* monoclinic Cu₃V₄O₁₂ (copper vanadium oxide) (C2): ML-r2SCAN bulk modulus K 89 GPa
* cubic MgPd₂As (magnesium palladium arsenide) (Fm3̄m), (211)-oriented surface: ML-r2SCAN r²SCAN adsorption energy of H₂O -0.7 eV
* monoclinic Al2 Ge2 O7 (C2/c), Si on the Ge site: ML-HSE06 (remark: further charges may be stable) charge-state transition level (0/−) referenced to the VBM 5.4 eV
* monoclinic Cu1 Mg1 O12 P4(010) surface (C2/c): ML-r2SCAN surface energy σ 0.8 J m-2
* orthorhombic W₃Cr₂O₁₅ (tungsten chromium oxide) (Pnma): ML-r²SCAN+rVV10 predicted E_g 1.9 eV
* rhombohedral Ba₃Tm₆Sn₂S₁₄ (barium thulium tin sulfide) (R32): ML-r2SCAN ε_s 27
* AlP(001) contacted by PtBi₂: ML-r2SCAN areal energy density of the interface 0.9 J m-2
* Y6AsS5 (C2/m): ML-r2SCAN bulk modulus K 94 GPa